According to ML-r2SCAN, amorphous Hf42Se44Te14 (remark: a learned potential made the glass) has a static dielectric constant of 19.3.
At the ML-r2SCAN level, C7Sc6Ta2 (space group No. 12) shows a plasma frequency of 2.33 eV.
According to ML-r2SCAN, the (201) surface of NiV2O6 (space group C2/c) (from the bulk band edges) has an ionization potential of 8.62 eV.
According to ML-r2SCAN+rVV10, a film of Zn (0001) on B-terminated MgB2 (0001) (remark: this method failed a lab check) has a work of separation of 2.26 J/m².
At the ML-r2SCAN+rVV10 level, the Nb3SeTe7 bilayer (remark: this method failed a lab check) shows a work of separation of 0.365 J/m².
According to ML-r2SCAN+rVV10, the (0001) surface of TmCuTe2 (space group P3m1) (remark: 4f levels left out) has an ionization potential of 4.97 eV.
According to ML-r2SCAN, Ag4AlF12TlU2 (space group No. 11) has a hole mass of 19.5 m_e.
At the ML-r2SCAN level, the Al2O3/FeAu interface (remark: a learned potential made the glass) shows a unrelaxed work of separation of 0.70 J/m².
At the ML-HSE06 level, Ir9V2Zr (space group No. 123) shows an estimated band gap of 0.00 eV.
At the ML-r2SCAN+rVV10 with HSE06 band edges level, an Ag (100) contact to InTaO4 (110) (remark: this method failed a lab check) shows an electron barrier of 2.08 eV.
According to ML-HSE06 + spin-orbit coupling, the GaAs1−xSbx (x = 0.9375)–GaP1−xSbx (x = 0.875) heterointerface, strained to InAs (001) (remark: this method failed a lab check) has a hole barrier from the first layer into the second of 0.02 eV.
According to ML-HSE06, Bi6LaO36Y17 (space group No. 1) has an estimated band gap of 3.74 eV.